Machine-learning estimates, not calculations

At the estimated HSE06 hybrid DFT level, Mg on Hf's site next to Te on O's site in monoclinic HfO2 in P21/c shows an Eb for Mg_Hf (q = -2) + Te_O (q = +2) → (Mg_Hf–Te_O) (q = 0) (energy released on pairing) of 2.59 eV.
At the ML-estimated r2SCAN meta-GGA level, Au migration by the vacancy mechanism in SiC in P63mc (4H, on C's site, paired with a vacancy of C, charge -1) shows a migration barrier of 4.53 eV.
At the estimated HSE06 hybrid DFT level, interstitial Cu next to interstitial Cu in diamond cubic Si in Fd-3m (remark: shallow levels aren't counted) shows a charge-state transition level (+1/0) referenced to the VBM of 0.67 eV.
At the surrogate r2SCAN meta-GGA level, Va_Al-mediated Re_Al diffusion in corundum alumina (singly positive) shows a migration barrier of 3.03 eV.